{"formula": "orthorhombic ZrHf₂Si₂", "sg": "Cmmm, #65", "case": "silicon–zirconium anti-site defect pair, charge: 0", "xc": "ML-r2SCAN", "energy to exchange two nearby atoms [eV]": 4.81}
{"formula": "hexagonal Cu₂Rh₃Ba", "sg": "P6/mmm, #191", "case": "copper–barium anti-site defect pair, charge: 0", "xc": "ML-r2SCAN", "energy to exchange two nearby atoms [eV]": 3.34}